Co2O9Sr7 [Fm-3m]; ML-hybrid DFT (HSE06); net spin moment 0.001 μ_B/atom
LaMo8O24 [I4/mmm]; ML-r2SCAN+U; net spin moment 0.004 μ_B/atom
Al13O20 [C2/m]; ML-DFT (r2SCAN); net spin moment 0.021 μ_B/atom
RbLi2Bi [P-3m1]; ML-r2SCAN+rVV10; net spin moment 0.000 μ_B/atom
TlCu5Te5 [Pmma]; ML-DFT (r2SCAN); net spin moment 0.000 μ_B/atom
LuO4Tc [P2/c]; ML-r2SCANh; net spin moment 0.000 μ_B/atom
Al3O6Tl [Pna21]; ML-r2SCAN+rVV10; net spin moment 0.000 μ_B/atom
Pd2Zr [Immm]; ML-DFT (PBEsol); net spin moment 0.000 μ_B/atom